README: all listed values are machine-learned estimates of what the stated method would give and should not be cited as calculations or measurements. Some random noise has been added.

The ML-predicted HSE06 pair binding energy (neutral pair from neutral constituents, isolated defects minus complex) for Ge on Ga's site next to H on Sb's site in zinc-blende GaSb (F-43m) is 1.2 eV.
With the ML-predicted r2SCAN functional, the relaxed interfacial work of separation for rock salt-type CaO (110) covered first with an amount of B equivalent to 0.89 ML and then with W (110) (remark: not checked against measurements) works out to 2.5 J/m^2.
Within the ML-predicted r2SCAN approximation, the dopant segregation energy for N on a host lattice site placed at the Hf5Si3-on-Ge (110) interface (remark: an idealized interface) takes the value -4.55 eV.
The short answer is that the ML-predicted HSE06 binding energy for neutral pair from neutral constituents (positive if bound) for the Zr_i-Si_P associate in GaP is about 2.56 eV.
Going by ML-predicted r2SCAN, the best-site segregation energy for As on a host lattice site at the junction of Pt3Si and SiGe (001) (remark: an idealized interface) should be -1.2 eV.
The ML-predicted r2SCAN interface segregation energy (referenced to the dopant inside the semiconductor, negative if the best interface site attracts it) for interstitial Zn at the boundary between Si (001) and a film of NbRh3 (remark: an idealized interface) is -1.72 eV.
Result for Tl (0001) in contact with CrB-type NbB (111) across an interface containing an amount of Cl equivalent to 1.00 ML (remark: this method has passed no lab check, and failed one on pairs that react), ML-predicted r²SCAN+rVV10 level, relaxed separation energy per unit area: 0.6 J/m^2.
System: the complex formed by a Zr interstitial defect and Zn substituting for Ge in zinc-blende SiGe (atomically ordered alloy); functional: ML-predicted HSE06; binding energy (positive if they attract) (between neutral defects): 2.5 eV.
Result for the nitrogen-antimony pair (N<sub>O</sub>–Sb<sub>O</sub>) in A-lanthana, ML-predicted HSE06 level, pairing energy (positive means attraction) for neutral defects: 0.2 eV.
With ML-predicted r²SCAN+rVV10, the work of separation (relaxed, with the impurity staying on whichever surface gives the lower energy) for W (110) bonded to rock salt-type TiN (110) with H at a dose of 7.3e14 cm^-2 in between (remark: this method has passed no lab check, and failed one on pairs that react) is 2.8 J/m^2.
In the case of vanadium on Ge's site next to interstitial Ta in zinc-blende SiGe (F-43m, an ordered alloy), the binding energy of the complex for neutral defects (positive if bound) from ML-predicted HSE06 is 1.7 eV.
Modelling Pdᵢ–La_{Ge} in Ge (germanium) with ML-predicted HSE06, one finds that the E_bind (neutral defects, positive if bound) is 1.95 eV.
Here the segregation energy per dopant atom for an interstitial Pd atom at the interface of Si (001) with an overlayer of NbCo2Ga (remark: an idealized interface) is given by ML-predicted r2SCAN as -1.4 eV.
For the binding energy E_b (positive if bound) for neutral pair from neutral constituents for Ru on the Ge site neighboring an interstitial vanadium atom in zincblende SiGe (F-43m, cubic, long-range-ordered alloy), the ML-predicted HSE06 value is about 1.54 eV.
ML-predicted HSE06 predicts the pairing energy (neutral pair from neutral constituents, energy cost of separating the pair) for W replacing Si adjacent to C replacing Ge in zinc-blende Si0.5Ge0.5 (chemically ordered alloy) to be 0.84 eV.
What does ML-predicted HSE06 give for the binding energy of the added interstitial of the Fe_i defect bound to a vacancy with three Se on neighbouring lattice sites in diamond-cubic germanium (Fd3̄m, cubic) (remark: all defects neutral)? 1.95 eV.
At the ML-predicted r2SCAN level, the work of separation (relaxed, with the impurity staying on whichever surface gives the lower energy) for RuAl (110) on rhenium diboride-type ReB2 (10-10) with 2.8e14 atoms/cm² of Cl where the two meet (remark: not checked against measurements) is about 1.46 J/m^2.
In this work, the interfacial dopant segregation energy for the SrGe (relaxed from COD 2311053)/Si (110) interface with an interstitial W atom (remark: an idealized interface) at the ML-predicted r2SCAN level is -1.46 eV.
